Rough figures, taken from calculations and perturbed at random

Compound, Space group, Case, Method, Remark, Result
CaF2, Fm-3m, "Sb migration by the interstitial mechanism, fluorite-type, charge -1", approximate HSE06 hybrid DFT, "The lowest form's or the saddle's largest moves, in the smaller cell and then in HSE06, add up to over 0.8 Å, so HSE06's value is less sure", migration energy (Em) for three-dimensional transport 0.4 eV
monoclinic gallium sesquioxide, -, Ca–F complex (Ca_Ga–F_O), approximate HSE06 hybrid DFT, -, "pair binding energy (Ca_Ga⁻ + F_O⁺ ⇌ (Ca_Ga–F_O)⁰, positive = bound) 0.93 eV"
bixbyite diindium trioxide, #206, "Br interstitial migration, 1+ charge state", approximate r2SCAN meta-GGA, -, migration energy (Em) for three-dimensional transport 1.6 eV
monoclinic hafnium(IV) oxide, #14, Sc–Si complex (Sc_Hf–Si_Hf), approximate HSE06 hybrid DFT, the host may rearrange around Sc_Hf–Si_Hf(+1), (2+/+) CTL above the VBM 0.46 eV